# Output of a DFT surrogate for real and hypothetical materials (not first-principles results)

Y2OsGa3 [#8], (2 0 -1) facet | ML-r²SCAN | r²SCAN adsorption energy of CH3 0.2 eV
C6H8N10S2Zn [#2] | ML-r²SCAN+rVV10 | average electron effective mass 7 m_e
face-centered cubic Pd, Mg in dilute solid solution | ML-r²SCAN | impurity solution energy relative to its pure element -2.2 eV
carbon in molybdenum at 750 K | ML-r²SCAN | ΔG_seg at grain boundaries -2.2 eV
YMgZr2Au4 [R-3m] | ML-r²SCAN | E_form -0.7 eV per atom
Te0.88Zr0.12O2 glass | ML-r²SCAN+rVV10 (remark: a learned potential made the glass) | mass density 5.5 g/cm^3
CsY3Si5 [#63] | ML-PBEsol | shear modulus G 35 GPa
NaLi2AuO2 [#58] | ML-r²SCAN | hole effective mass m_h* 2.9 m_e